Estimates for ideal, clean interfaces

Q: What does ML-predicted r²SCAN+rVV10 give for a Cs (111)/Ni (111) junction?
A: The work of separation is 0.9 J/m².